At the ML-hybrid DFT (HSE06) level, BaRaCaWO6 (space group P222) shows a predicted bandgap energy of 4.35 eV.